Estimated by a model fitted to DFT

## palladium(001)/osmium diboride (110)
estimated r2SCAN+rVV10 results
remark: this method has passed no lab check, and failed one on pairs that react
interfacial cleavage energy: 4.1 J/m^2

## P4/mmm MnPt(110) on Fm-3m PtIn2(110)
estimated r2SCAN+rVV10 results
work of separation (WoS): 2.6 J/m^2

## zircon-type NbBO4(110)/α-B6O(10-11) stack
estimated r2SCAN+rVV10 results
work of separation (WoS): 3.3 J/m^2

## orthorhombic ruthenium diantimonide (110)/rhombohedral thallium antimony telluride (10-14) stack
estimated r2SCAN+rVV10 results
work of separation (WoS): 0.7 J/m^2

## rhombohedral nickel subsulfide (01-12)/hexagonal tungsten carbide (10-10) stack
estimated r2SCAN+rVV10 results
work of separation (WoS): 3.4 J/m^2

## barium(110)/corundum-type indium oxide (11−20)
estimated r2SCAN+rVV10 results
remark: this method failed a lab check: a work of adhesion's change between two substrates
interfacial cleavage energy: 2.3 J/m^2

## cubic YPd3(100)/tetragonal K2MgH4(001) stack
estimated r2SCAN+rVV10 results
remark: this method failed a lab check: work of separation
work of separation (WoS): 0.9 J/m^2

## hexagonal strontium(0001)/tetragonal zirconium silicon sulfide (001) stack
estimated r2SCAN+rVV10 results
work of separation (WoS): 1.5 J/m^2

## tetragonal Nb4N5(100)/cubic germanium telluride (100) stack
estimated r2SCAN+rVV10 results
remark: this method failed a lab check: work of separation
work of separation (WoS): 1.2 J/m^2

## F-43m ZnTe(110) on I4/mcm RbN3(001)
estimated r2SCAN+rVV10 results
work of separation (WoS): 0.5 J/m^2

## Fe(110) on Nb2C(01−11) (anti-CdI2 structure)
estimated r2SCAN+rVV10 results
remark: this method has passed no lab check, and failed one on pairs that react
interfacial cleavage energy: 4.2 J/m^2

## Ca(001) on Mo2B(101) (CuAl2 structure)
estimated r2SCAN+rVV10 results
remark: this method has passed no lab check, and failed one on pairs that react
interfacial cleavage energy: 2.2 J/m^2

## P63/mmc Zr2InN(10-10) on Pnma SrZrO3(001)
estimated r2SCAN+rVV10 results
remark: this method failed a lab check: work of separation
work of separation (WoS): 1.1 J/m^2

## cubic indium arsenide (110)/NaCl-type neodymium nitride (100) stack
estimated r2SCAN+rVV10 results
work of separation (WoS): 0.7 J/m^2

## cubic TiW(111) [bcc (111)]/trigonal Ni2In3(01-11) stack
estimated r2SCAN+rVV10 results
work of separation (WoS): 3.1 J/m^2

## tetragonal iron platinum (101)/rhombohedral CaMgC2O6(10-11) stack
estimated r2SCAN+rVV10 results
remark: this method failed a lab check: work of separation
work of separation (WoS): 0.5 J/m^2

## 4H SiC(11-20) on Pmc21 AlInN2(010) [wurtzite (10-10)]
estimated r2SCAN+rVV10 results
work of separation (WoS): 2.7 J/m^2

## D03-ordered triiron aluminide (100)/orthorhombic antimony trisulfide (100) stack
estimated r2SCAN+rVV10 results
remark: this method failed a lab check: work of separation
work of separation (WoS): 2.3 J/m^2

## cubic zirconium dodecaboride (100)/Cu3Au-type VIr3(110) stack
estimated r2SCAN+rVV10 results
work of separation (WoS): 5.1 J/m^2

## hexagonal La10Si8O3(10-10)/monoclinic tantalum pentoxide (100) stack
estimated r2SCAN+rVV10 results
remark: this method failed a lab check: work of separation
work of separation (WoS): 1.6 J/m^2

## hexagonal thulium(0001)/cubic lithium selenide (111) stack
estimated r2SCAN+rVV10 results
remark: this method failed a lab check: work of separation
work of separation (WoS): 0.8 J/m^2

## cubic HfW2(110)/cubic TmAu(100) stack
estimated r2SCAN+rVV10 results
work of separation (WoS): 3.9 J/m^2

## Ag(001) on Pd2Si(0001) (Fe2P structure)
estimated r2SCAN+rVV10 results
remark: this method has passed no lab check, and failed one on pairs that react
interfacial cleavage energy: 2.3 J/m^2

## tetragonal barium hydride iodide (001)/α-CaF2(111) stack
estimated r2SCAN+rVV10 results
work of separation (WoS): 0.2 J/m^2

## antifluorite diiridium phosphide (100)/3C-Ag(100) stack
estimated r2SCAN+rVV10 results
work of separation (WoS): 3.1 J/m^2

## hexagonal Nb3S4(11-20)/bct indium(101) stack
estimated r2SCAN+rVV10 results
work of separation (WoS): 0.9 J/m^2

## tetragonal Ta3B2(111)/monoclinic magnesium molybdate (110) stack
estimated r2SCAN+rVV10 results
remark: this method failed a lab check: work of separation
work of separation (WoS): 1.9 J/m^2

## F-43m TaRuSb(100) on P4/nmm SrHBr(001)
estimated r2SCAN+rVV10 results
work of separation (WoS): 0.7 J/m^2

## Pnma ZrGe(001) on P42/mnm MgH2(100)
estimated r2SCAN+rVV10 results
remark: this method failed a lab check: work of separation
work of separation (WoS): 1.2 J/m^2

## CuAu-I-type platinum manganese (001)/fluorite-type PtIn2(111) stack
estimated r2SCAN+rVV10 results
work of separation (WoS): 2.5 J/m^2

## cubic potassium magnesium fluoride (110)/cubic gallium phosphide (110) stack
estimated r2SCAN+rVV10 results
work of separation (WoS): 0.8 J/m^2

## P63/mmc RhTe(10-10) on P21/c MoO2(010)
estimated r2SCAN+rVV10 results
work of separation (WoS): 0.4 J/m^2